Surrogate-model predictions

{"compound": "Y3Al5O12", "space_group": "Ia-3d", "system": "Bi migration by the interstitial mechanism, garnet, charge +5", "method": "ML-estimated DFT-r2SCAN", "migration barrier [eV]": 2}
{"compound": "ZnTe", "space_group": "F-43m", "system": "Mo migration by the interstitial mechanism, zinc-blende, charge +2", "method": "surrogate DFT-HSE06", "migration barrier [eV]": 1.11}
{"compound": "GaAs", "system": "interstitial iron diffusion, triply positive", "method": "estimated DFT-r2SCAN", "migration barrier [eV]": 0.86}
{"compound": "AlAs", "system": "interstitial phosphorus diffusion, singly negative", "method": "ML-DFT-r2SCAN", "migration barrier [eV]": 0.89}
{"compound": "NiSi", "space_group": "No. 62", "system": "V_{Ni}-mediated O_{Ni} diffusion, orthorhombic", "method": "ML-predicted DFT-r2SCAN", "migration barrier [eV]": 1.96}
{"compound": "Ir", "system": "V_{Ir}-mediated B_{Ir} diffusion", "method": "ML-estimated DFT-r2SCAN", "migration barrier [eV]": 1.73}
{"compound": "SiC", "space_group": "No. 216", "system": "interstitial arsenic diffusion, 3C, singly negative", "method": "estimated DFT-r2SCAN", "migration barrier [eV]": 1.81}
{"compound": "SnO2", "space_group": "No. 136", "system": "interstitial germanium diffusion, rutile, net charge +4", "method": "ML-predicted DFT-HSE06", "migration barrier [eV]": 0.49}